Task: estimate the ML-r2SCAN+rVV10 result for the Na(110)–C-terminated W₂C(110) interface (remark: this method failed a lab check).
Answer: ideal work of separation (W_sep) 1.50 J m-2

Task: estimate the ML-r2SCAN+rVV10 result for the Mo(110)–ε-TaN-type TaN(112̄0) interface (remark: this method failed a lab check).
Answer: ideal work of separation (W_sep) 3.61 J m-2